Every entry in this file is a machine-learned estimate of what the listed functional would return, not a calculated or measured result. Some random noise has been added.

The predicted dopant segregation energy for N substituting for Si at the interface of SiGe(110) with an overlayer of Ru (remark: an idealized interface), using surrogate r2SCAN meta-GGA, is -1.8 eV.
Checked the surrogate r2SCAN meta-GGA relaxed work of separation (cost per unit area of detaching the film, with the impurity on the more favourable face) for the Au(111)/TaSi₂(11-21) boundary decorated with F at a coverage of 1 ML (remark: not checked against measurements) and got about 0.1 J/m².
The relaxed interfacial work of separation that surrogate r2SCAN meta-GGA assigns to Ag(001) in contact with SrMoO₃(110) across an interface containing H at a coverage of 1/3 ML (remark: not checked against measurements) is 0.3 J/m².
Surrogate r2SCAN+rVV10 separation energy per unit area (after relaxation, impurity kept on the side that minimizes the energy) for the Co(0001)/corundum-structured In₂O₃(11-20) interface after the addition of 4.4e14 O atoms per square centimetre (remark: this method failed a lab check: a work of adhesion's change between two substrates): 1.53 J/m².
Going by surrogate HSE06 hybrid DFT, the association energy for neutral defects (energy released on pairing) for Bi on O's site next to interstitial Cr in alpha-quartz GeO2 (P3121) should be 2.1 eV.
Q: What is the surrogate HSE06 hybrid DFT binding energy (positive if they attract) (between neutral defects) for Se on O's site next to interstitial F in HfSiO4 (I41/amd)? A: about 0.98 eV.
Question: For Mo(110) on LaScO₃(001) with N at a dose of 8.6e14 cm^-2 trapped beneath the film (remark: not checked against measurements), what is the relaxed work of separation (cost per unit area of detaching the film, with the impurity on the more favourable face) in surrogate r2SCAN meta-GGA? Answer: about 1.1 J/m².
Entry for Mn at an interstitial site in the interfacial region of TaRh₃/SiGe(100) (remark: an idealized interface): surrogate r2SCAN meta-GGA best-site segregation energy (interface minus semiconductor interior) = -1.3 eV.
Next is a nearest-neighbor In_Ge–S_Ge pair in zinc-blende Si0.5Ge0.5 (alloy in an ordered configuration), where surrogate HSE06 hybrid DFT puts the binding energy (positive if they attract) (between neutral defects) at about 1.17 eV.
Evaluating the binding energy (positive if they attract) (between neutral defects) for the O<sub>i</sub>-Ba<sub>Ti</sub> associate in antiferrodistortive strontium titanate with surrogate HSE06 hybrid DFT gives 0.73 eV.
